Task: estimate the ML-r²SCAN+U and HSE06 result for Bi4Ni7Al4MnO24 in #62.
Answer: static dielectric constant 15.3